# Output of a DFT surrogate for real and hypothetical materials (not first-principles results)

With ML-r2SCAN with HSE06 band edges, we obtain for a Ni atom occupying a Bi lattice site (Ni(Bi)) in Bi₁₂GeS₂₀ (I23) (remark: further charges may be stable) a donor level (+/0) above E_v of 0.4 eV.

Calculations on a K monovacancy (V(K)) in KNa₃Cu₂P₂ (potassium sodium copper phosphide) (Pm) with ML-HSE06 (remark: further charges may be stable) yield a donor level (+/0) above E_v of 0.0 eV.

With ML-HSE06, we obtain for interstitial S in CaAg2S2 (P42/m) (remark: further charges may be stable) a donor level (+/0) above E_v of 0.3 eV.

With ML-DD-RSH-CAM, we obtain for a Tb atom occupying a Mg lattice site (Tb(Mg)) in Mg₃SrSiN₄ (I4₁/a) (remark: further charges may be stable; 4f levels left out) a donor level (+/0) above E_v of 4.0 eV.